Estimates, from a fitted model

Columns: ML-estimated fundamental gap [eV]; ML-estimated maximum zone-centre phonon frequency [THz]; ML-estimated dielectric constant; ML-estimated melting point [kelvin]; ML-estimated ΔH_f [eV/atom]
CoBO3: 2.34 38.6 8.4 1563 -1.95
MnSn2Se4: 0.72 6.51 29.5 1002 -0.54
Er2NiCl2O11: 4.55 37.1 7.7 989 -1.41
Rb2Cu4Ge4S9: 2.27 12.5 9.5 976 -0.62
BaSrNiSeO6: 3.25 25.0 11.8 1625 -2.09
LiAg2P (Fm-3m): 1.14 10.8 18.6 1020 -0.28
Rb5Cs6(ScO2)11: 4.85 18.2 16.1 1834 -3.00
scandium(III) selenide (Sc2Se3): 1.52 8.52 20.0 1813 -1.91